Learned estimates of DFT results for materials that may not exist (not simulated directly)

With ML-HSE06, we obtain for As on Al's site in Al2AsSb [Cm] (remark: further charges may be stable) a transition level ε(1+/0) measured from the VBM of 0.65 eV.
With ML-r2SCAN+rVV10, we obtain for Cmcm TiSi2(010) on Pm-3m TbMg(100), fit 2 (remark: this method failed a lab check) a work of separation of 3.59 J m⁻².
Calculations on amorphous Fe–Co–B (34 at.% Fe, 20 at.% Co and 46 at.% B) with ML-r2SCAN (remark: a learned potential made the glass) yield a formation energy per atom (E_form) of -0.04 eV atom⁻¹.
With ML-r2SCAN, we obtain for Mg5Ag4Al4 [I4/m] an estimated band-gap energy of 0.00 eV.
With ML-r2SCAN, we obtain for a neutral Y vacancy in ZnYSi4N7 [P63mc] (Y-rich) a defect formation enthalpy ΔHf of 11.58 eV.
With ML-r2SCAN, we obtain for the TiAlInPd4Au3(11-1) surface [C2/m] a F adsorption energy (r2SCAN) of -1.59 eV.
With ML-r2SCAN, we obtain for ErS in contact with InGaP2(001) an areal energy density of the interface of 0.07 J m⁻².
With ML-r2SCAN, we obtain for the interface between Cr3Hf and a-Al2O3 (remark: a learned potential made the glass; this method failed a lab check) a gate electrode EWF of 3.75 eV.